Approximate values: calculated results with some random noise added.

Result for Cl on O's site next to interstitial O in monoclinic ZrO2 (P21/c) (remark: Cl_O–O_i(0) has rearranged away from the named sites), approximate DFT-r2SCAN level, metastable (+1/0) level relative to the valence band maximum: about 1.5 eV.
Approximate DFT-HSE06 metastable (0/-1) level relative to the valence band maximum for O at an interstitial site paired with a substitutional Bi atom in diamond-cubic Ge (#227) (remark: the host may rearrange around Bi_Ge–O_i(-1)): about 0.12 eV.
The approximate DFT-HSE06 metastable (-1/-2) level relative to the valence band maximum for H at an interstitial site paired with H at an interstitial site in monoclinic ZrO2 is about 3.54 eV.
Here the metastable (+5/+4) level relative to the valence band maximum for a substitutional F impurity at the O site paired with a substitutional C impurity at the O site in cubic In2O3 (remark: the host may rearrange around C_O–F_O(+5); C_O–F_O(+5) may not be converged) is given by approximate DFT-HSE06 as about 2.40 eV.
Method: approximate DFT-HSE06; property: metastable (+1/0) level relative to the valence band maximum; structure: H at an interstitial site paired with a substitutional N impurity at the O site in indium gallium zinc oxide InGaZnO4 (#10, chemically ordered alloy); value: 0.43 eV.
The short answer is that the approximate DFT-HSE06 metastable (+4/+3) level relative to the valence band maximum for C on O's site next to Mo on In's site in bixbyite In2O3 (Ia-3) (remark: a level of C_O–Mo_In may be missing) is 1.0 eV.
Modelling H at an interstitial site paired with a substitutional Sr impurity at the Hf site in ordered Hf0.5Zr0.5O2 (#7, chemically ordered alloy) with approximate DFT-HSE06, one finds that the metastable (-2/-3) level relative to the valence band maximum is 2.45 eV.
The metastable (+1/0) level relative to the valence band maximum obtained with approximate DFT-HSE06 for a substitutional Hf impurity at the Y site paired with a substitutional Ge impurity at the Y site in cubic Y2O3 (#206) is 2.98 eV.
Note that the approximate DFT-HSE06 metastable (-1/-2) level relative to the valence band maximum for F on O's site next to interstitial O in HfO2 (Pca21) (remark: F_O–O_i(-1) has rearranged away from the named sites) is about 5.17 eV.
Checked the approximate DFT-r2SCAN metastable (-2/-3) level relative to the valence band maximum for a vacancy on the In sublattice paired with a substitutional Zn impurity at the In site in ZB InP (remark: Zn_In–v_In can rearrange into a lower defect) and got about 1.2 eV.
Approximate PBE0 | a vacancy on the Ga sublattice paired with a substitutional Be impurity at the Ga site in beta-Ga2O3 (#12) (remark: Be_Ga–v_Ga(0) can rearrange into a lower defect; Be_Ga–v_Ga can rearrange into a lower defect) | metastable (0/-1) level relative to the valence band maximum | 2.51 eV
Within the approximate DFT-HSE06 approximation, the metastable (0/-1) level relative to the valence band maximum for F on N's site next to Mn on Ga's site in wurtzite GaN (P63mc) takes the value about 3.2 eV.
Approximate DFT-HSE06 metastable (-1/-2) level relative to the valence band maximum for a substitutional P impurity at the Si site paired with a substitutional B impurity at the Si site in hafnon (HfSiO4): about 4.85 eV.
Approximate DFT-HSE06 | a substitutional Y impurity at the Al site paired with a substitutional C impurity at the N site in wurtzite AlN (#186) | metastable (+3/+2) level relative to the valence band maximum | 1.03 eV
According to approximate DFT-HSE06, the metastable (+4/+3) level relative to the valence band maximum for an oxygen divacancy in wurtzite ZnO (#186) (remark: v_O–v_O(+4) may not be converged) equals 1.53 eV.
For the metastable (+6/+5) level relative to the valence band maximum of a substitutional C impurity at the N site paired with a substitutional Be impurity at the Al site in wurtzite AlN (remark: Be_Al–C_N(+6) can rearrange into a lower defect; Be_Al–C_N(+6) may not be converged), approximate DFT-HSE06 yields 0.42 eV.
For the metastable (-1/-2) level relative to the valence band maximum of Al on Hf's site next to Sc on Hf's site in HfO2 (Pca21), approximate DFT-HSE06 yields about 1.64 eV.
